Surrogate-model predictions (not simulated directly):

Calculations on Cl8Nb3S8Ta [#160] (at 300 K) with ML-r2SCAN+rVV10 yield a phononic part of the thermal conductivity of 2.77 W/m-K.
Calculations on Ca2O4RuZn5 [#5] (at 300 K) with ML-r2SCAN yield a phononic part of the thermal conductivity of 2.69 W/m-K.
Calculations on K2Mn3O4 [#13] (at 300 K) with ML-r2SCAN yield a phononic part of the thermal conductivity of 1.78 W/m-K.
Calculations on F8In2Pd [#12] (at 300 K) with ML-r2SCAN+U yield a phononic part of the thermal conductivity of 2.88 W/m-K.
With ML-r2SCAN+rVV10, we obtain for AgAlMg2Se4 [#121] (at 300 K) a phononic part of the thermal conductivity of 2.59 W/m-K.
With ML-r2SCAN, we obtain for LuO6RuSr2 double perovskite (at 300 K) a phononic part of the thermal conductivity of 3.53 W/m-K.
Calculations on NiZn3O4 [Pmn21] (at 300 K) with ML-r2SCAN yield a phononic part of the thermal conductivity of 30.3 W/m-K.
With ML-r2SCAN, we obtain for Ag2Er2S6Ti [#162] (at 300 K) a phononic part of the thermal conductivity of 0.86 W/m-K.